According to ML-r2SCAN meta-GGA, Hf5Si3 on an InAlAs2(110) substrate has an interfacial energy of 0.69 J m⁻².
According to ML-r2SCAN meta-GGA, the crystalline AgTa–HfO2 interface, with 4.5 O/nm² at the interface (remark: a learned potential made the glass; this method failed a lab check) has an effective work function of the metal on the dielectric of 4.08 eV.
According to ML-HSE06 hybrid DFT, Sn2Ge2Ir4O5 [Cmcm] has a predicted band gap Eg of 0.00 eV.
According to ML-r2SCAN meta-GGA, Zn2NdSbS6 [R-3] has an effective mass of electrons of 0.52 mₑ.
At the ML-r2SCAN+rVV10 level, a two-layer Hf3Te2 slab (remark: this method failed a lab check) shows a work of separation of 0.459 J m⁻².
According to ML-r2SCAN+D3, melt-quenched amorphous Ga10Ge31Sb53S6 (remark: a learned potential made the glass) has an energy of formation of -0.05 eV atom⁻¹.
At the ML-HSE06 hybrid DFT level, Nb on the Ti site (Nb_Ti) in sillenite-type TiBi12O20 (remark: further charges may be stable) shows an E(0/+) - E_VBM of 3.39 eV.
According to ML-r2SCAN+rVV10, Bi5SnZr8 [I-4] has a shear modulus of elasticity of 45.1 GPa.
According to ML-r2SCAN meta-GGA, YWN3 [P21/m] (at 300 K) has an isotopically pure lattice thermal conductivity of 10.6 W/(m K).
At the ML-r2SCAN meta-GGA level, Al/Si site exchange in Al2BaSi2 [P-3m1] (charge: 0) shows a swap energy ΔE_swap for two nearby atoms of 1.61 eV.
According to ML-r2SCAN meta-GGA, SrRuVO6 [P-31c] has an effective mass of electrons of 6.5 mₑ.
According to ML-r2SCAN meta-GGA, Pb3CO5 [P-62c] has a total (electronic + ionic) dielectric constant of 25.2.
According to ML-r2SCAN with HSE06 band edges, the Sb vacancy (V_Sb) in TaBaSbO6 [P-31c] (remark: further charges may be stable) has an E(−/0) - E_VBM of 2.29 eV.
At the ML-r2SCAN+rVV10 with HSE06 band edges level, monolayer Sb2Te3 on NiSi2(111) (remark: this method failed a lab check) shows an n-type barrier height of -0.16 eV.
According to ML-r2SCAN+rVV10, Gd2SnHg [Pmmn] has a predicted band gap Eg of 0.00 eV.
At the ML-DFT (PBEsol) level, Zn4Fe3Mn [P4/mmm] shows a B0 of 146 GPa.
According to an ML model of a dielectric-dependent hybrid + spin-orbit coupling, the β-Al0.75In0.5Ga0.75O3/β-AlxIn1−xGaO3 (x = 0.75) heterojunction grown on β-Al1.5In0.5O3(001) (remark: this method failed a lab check) has a conduction band offset of the second layer with respect to the first layer of 0.40 eV.
At the ML-r2SCAN with HSE06 band edges level, Al on the Mg site (Al_Mg) in Sn2MgO5 [Cmcm] (remark: further charges may be stable) shows an E(0/+) - E_VBM of 3.54 eV.
At the ML-r2SCAN meta-GGA level, a (110)-oriented InSrO2Br surface [Cmcm] (from the bulk band edges) shows an E_vac − E_VBM of 6.11 eV.
At the ML-r2SCAN meta-GGA level, the neutral N vacancy (V_N) in RhCr3N [Pm-3m] (N-rich) shows an E_form of 2.46 eV.
At the ML-r2SCAN meta-GGA level, PdMn2Si4 [R-3m] shows an E_form of -0.21 eV atom⁻¹.
At the ML-r2SCAN meta-GGA level, Sr8Mg4In3Ge3Pd4 [P-4m2] shows a B0 of 42.8 GPa.
According to ML-r2SCAN+rVV10, Na(110) on Al2SiO5(101) (andalusite structure) (remark: this method failed a lab check) has a work of separation of 0.66 J m⁻².
According to ML-HSE06 hybrid DFT, Tl2NiAs4Se6S2 [P-1] has a predicted band gap Eg of 1.62 eV.
According to ML-r2SCAN meta-GGA, a (211)-oriented CrCoN2 surface [I-42d] has a surface energy of 1.71 J m⁻².
According to ML-r2SCAN meta-GGA, BaZrScTaMo6N12 [P1] has an E_form of -0.98 eV atom⁻¹.
According to ML-r2SCAN meta-GGA, NdNi12B6 [Cmc21] has a B0 of 219 GPa.
According to ML-HSE06 hybrid DFT, C14H18N2S6 [P-1] has a predicted band gap Eg of 2.77 eV.
According to ML-HSE06 hybrid DFT, a (10-12)-oriented Ta2CaO6 surface [P-31m] (from the bulk band edges) has an E_vac − E_VBM of 8.67 eV.
According to ML-r2SCAN meta-GGA, Ga2Pt9Sb [P4/mmm] has an intraband plasma frequency of 2.29 eV.
According to ML-r2SCAN+rVV10 with HSE06 band edges, interstitial Ca (Ca_i) in Pa2CaSe6 [C2/m] (remark: further charges may be stable) has an E(0/+) - E_VBM of 2.01 eV.
According to ML-r2SCAN meta-GGA, the (001) surface of TlCo2O4 [P21/m] has a meta-GGA (r2SCAN) adsorption energy for *O of 3.64 eV.